Compound, Space group, Method, Daylight through a 10 nm film [%]
Y8Ga4Ni9Ge27, Cmmm, ML-r2SCAN meta-GGA, 19
rhombohedral Ti2Ag2C, R-3m, ML-r2SCAN meta-GGA, 29
tetragonal HfMg4Ni, P4/mmm, ML-r2SCAN meta-GGA, 20
orthorhombic Rh5ScB2, Immm, ML-r2SCAN meta-GGA, 19
Y8AlAg4Pd6, P31m, ML-r2SCAN meta-GGA, 39
rhombohedral CoRh2Ga4, R-3m, ML-r2SCAN meta-GGA, 30
Ti2Ta2Mo3, C2/m, ML-r2SCAN meta-GGA, 18
Mg3Zr2Zn6In8Ir, P-1, ML-r2SCAN meta-GGA, 14
ScZrSb, P4/nmm, ML-r2SCAN meta-GGA, 34
monoclinic Hf2Pd3Se4, C2/m, ML-r2SCAN meta-GGA, 37
hexagonal TmTa3B8, P6/mmm, ML-r2SCAN meta-GGA, 28
monoclinic MgPdSe4, C2/m, ML-r2SCAN meta-GGA, 28